Ru₂SbAs₂P (Pca2₁), (010) face
functional: ML-RPBE
DFT-RPBE adsorption energy E_ads of H: -0.23 eV

face-centered cubic Rh, (111) face
functional: ML-r²SCAN
Ead of H using r²SCAN: -0.64 eV

Lu₂Pd₂Ga (P4/mbm), (201) face
functional: an ML model of the study of adsorption in HSE06+D4 (starting from r2SCAN's structures)
adsorption energy ΔE_H calculated with HSE06+D4: -0.67 eV

Co₂NiN₃ (Imm2), (010) face
functional: ML-RPBE
DFT-RPBE adsorption energy E_ads of H: -0.56 eV

CrCo₅Al₆ (Cmmm), (041) face
functional: ML-r²SCAN
Ead of S using r²SCAN: -2.48 eV

Zr₁₀Sc₅Al₆Sn₃ (Cm), (101̄) face
functional: ML-RPBE
DFT-RPBE adsorption energy E_ads of C: 0.63 eV

Ni₅MgGe₃ (P3̄m1), (0001) face
functional: ML-RPBE
DFT-RPBE adsorption energy E_ads of N: 0.71 eV

GdAu2 (Fd-3m), (100) surface
functional: ML-RPBE
DFT-RPBE adsorption energy E_ads of O: -1.65 eV